Machine-learning estimates, not calculations

Q: What does surrogate hybrid DFT (HSE06) give for W interstitial migration in 4H-carborundum (2+ charge state)?
A: The migration barrier is 2.89 eV.

Q: What does ML-DFT (r2SCAN) give for W interstitial migration in tetragonal zirconium(IV) oxide (3+ charge state)?
A: The migration barrier is 2.38 eV.

Task: estimate the surrogate DFT (r2SCAN) result for diffusion of the Ta_Al-Va_Al complex in θ-aluminum(III) oxide (1- charge state).
Answer: migration barrier 2.8 eV

Q: What does ML-predicted hybrid DFT (HSE06) give for diffusion of the F_Se-Va_Se complex in zinc-blende ZnSe (3+ charge state)?
A: The migration barrier is 1.49 eV.

Q: What does ML-DFT (r2SCAN) give for Se interstitial migration in bixbyite diindium trioxide (2- charge state)?
A: The migration barrier is 1.8 eV.

Q: What does surrogate DFT (r2SCAN) give for F interstitial migration in zinc-blende cadmium(II) telluride (1- charge state)?
A: The migration barrier is 0.92 eV.

Q: What does ML-DFT (r2SCAN) give for diffusion of the Y_Ti-Va_Ti complex in anatase titanium(IV) oxide (5- charge state)?
A: The migration barrier is 2.23 eV.

Task: estimate the ML-estimated hybrid DFT (HSE06) result for W interstitial migration in tetragonal tin(II) oxide (2+ charge state).
Answer: migration barrier 1.22 eV